{"compound": "Ca6S5Se", "space_group": "C2/m", "method": "ML-HSE06", "optical dielectric constant": 4.56}
{"compound": "AgCsTe3", "space_group": "C2/c", "method": "ML-r2SCAN+rVV10", "enthalpy of formation [eV/atom]": -0.45}
{"compound": "amorphous HfO2–La2O3–SrO (58.1 mol% HfO2, 16.3 mol% La2O3, 25.6 mol% SrO)", "method": "ML-r2SCAN+rVV10", "remark": "a learned potential made the glass", "Young's modulus E [GPa]": 95}
{"compound": "F6KNaTi", "space_group": "P312", "method": "ML-r2SCAN", "optical dielectric constant": 1.97}